# Approximate values from a learned model for known or invented materials

ML-DFT-r2SCAN run on YLiGe2O6 (space group C2/c) finished: electronic permittivity = 3.2
ML-HSE06 + SOC run on junction between InAlAs (In fraction 0.875) and GaAsSb (Sb fraction 0.6875), strained to AlAs (110) (remark: this method failed a lab check) finished: hole barrier from the first layer into the second = -0.6 eV
ML-DFT-r2SCAN run on K6Ga9B3Br2O20 (space group P4/mmm) finished: mean lattice thermal conductivity with one isotope of each element at 300 K by the Boltzmann equation in r2SCAN = 1.5 W/(m K)
ML-r2SCAN+rVV10 run on Pb(111) on Si3N4(10−10) (α-silicon nitride structure) (remark: this method failed a lab check) finished: work of separation = 1.2 J/m²